{"formula": "CuAl2Si2", "sg": "Pm, #6", "xc": "ML-HSE06", "predicted band gap [eV]": 0.00}
{"formula": "La2Ru7B8", "sg": "P2/m", "xc": "ML-HSE06", "predicted band gap [eV]": 0.00}
{"formula": "Ba6Cr4Se2O21", "sg": "P21/m, #11", "xc": "ML-HSE06", "predicted band gap [eV]": 3.44}
{"formula": "GeNb(AsO4)3", "sg": "R3c, #161", "xc": "ML-HSE06", "predicted band gap [eV]": 4.80}
{"formula": "Cs3ScV2Sn3Br18", "sg": "C2/c", "xc": "ML-HSE06", "predicted band gap [eV]": 2.27}
{"formula": "Ba16SnTi7Se32", "sg": "Cm, #8", "xc": "ML-HSEsol", "predicted band gap [eV]": 2.38}
{"formula": "Gd2Te4O15", "sg": "P-1, #2", "xc": "ML-HSE06", "predicted band gap [eV]": 3.45}
{"formula": "MnSnGeO6", "sg": "P-31c, #163", "xc": "ML-HSE06", "predicted band gap [eV]": 3.01}
{"formula": "BaAu2F8", "sg": "I422, #97", "xc": "ML-HSE06", "predicted band gap [eV]": 4.58}
{"formula": "LiAl2SbSe2", "sg": "I-4m2, #119", "xc": "ML-G0W0 with spin-orbit coupling", "predicted band gap [eV]": 2.32}
{"formula": "BaIn2GeSi", "sg": "P3m1, #156", "xc": "ML-HSE06", "predicted band gap [eV]": 0.00}
{"formula": "K5Y2Si4O13F", "sg": "P21/m, #11", "xc": "ML-HSE06", "predicted band gap [eV]": 6.16}
{"formula": "Zr7Ge16WO48", "sg": "P1, #1", "xc": "ML-HSE06", "predicted band gap [eV]": 2.09}
{"formula": "BaMg7Cd4Hg4S16", "sg": "I-4, #82", "xc": "ML-evGW0", "predicted band gap [eV]": 3.13}
{"formula": "TiNb2AgTeO11", "sg": "C2/c, #15", "xc": "ML-HSE06", "predicted band gap [eV]": 1.79}
{"formula": "Cu2Ti2O5", "sg": "C2/m, #12", "xc": "ML-HSE06", "predicted band gap [eV]": 2.41}
{"formula": "Na3CsZn2Si2S8", "sg": "P-4, #81", "xc": "ML-DD-r²SCANH with spin-orbit coupling", "predicted band gap [eV]": 5.25}
{"formula": "KLiCdTe2", "sg": "I-4m2, #119", "xc": "ML-evGW0", "predicted band gap [eV]": 2.97}
{"formula": "Ba5ZrP5", "sg": "C2/m, #12", "xc": "ML-HSE06", "predicted band gap [eV]": 0.00}
{"formula": "InCrO4Br", "sg": "C2/m", "xc": "ML-HSE06", "predicted band gap [eV]": 2.21}
{"formula": "Ba10H10I5Br3Cl2O10", "sg": "P3m1, #156", "xc": "ML-HSE06", "predicted band gap [eV]": 4.63}
{"formula": "C12H24HgI2O6", "sg": "C2/m, #12", "xc": "ML-HSE06", "predicted band gap [eV]": 4.07}
{"formula": "Sr2InNbO6", "sg": "Fm-3m", "xc": "ML-GW (G₀W₀@r²SCAN)", "predicted band gap [eV]": 5.79}
{"formula": "BaSr7Ca16Sb16", "sg": "P63mc, #186", "xc": "ML-DD-r²SCANH with spin-orbit coupling", "predicted band gap [eV]": 1.44}